Surrogate-model predictions

Formula  Space group  System  Functional  Remark  Thermodynamic charge transition level (+2/+1) from the valence band [eV]
monoclinic HfO2  P21/c  Ag at a Hf site next to a missing O atom  ML-estimated HSE06  shallow levels aren't counted  0.36